Estimated by a model fitted to DFT

Calculations on the Mn_i defect with La on the Hf sublattice as its nearest neighbour in o-HfO2 (Pca21) with ML-estimated HSE06 (remark: shallow levels aren't counted) yield a thermodynamic charge transition level (-3/-4) from the valence band of 5.78 eV.
With surrogate HSE06, we obtain for a nearest-neighbor pair of cadmium on the aluminum site and arsenic substituting for oxygen in sapphire (Al2O3) (remark: shallow levels aren't counted) a transition level above valence band (+5/+4) of 0.05 eV.